Estimated by a model fitted to DFT

Crystal & Method & Remark & Work of separation [J/m²] \\
\hline
tetragonal CuAl$_2$(101) on a fcc Co(100) substrate & surrogate r2SCAN+rVV10 & - & 3.66 \\
rhombohedral oxyfluoride-type YOF(0001)/Pb(001) interface & surrogate r2SCAN+rVV10 & this method failed a lab check: a work of adhesion's change between two substrates & 0.32 \\